According to ML-DFT (r2SCAN), tetragonal PbLi$_2$RbF$_5$ in P4/mmm has an elastic constant C$_{12}$ of 36 GPa. At the ML-r2SCAN+rVV10 with HSE06 band edges level, a DyH$_2$(110) [Fm-3m]/MgSe(100) [Fm-3m] stack (remark: this method failed a lab check; 4f levels left out) shows a p-type Schottky barrier height of 2.5 eV.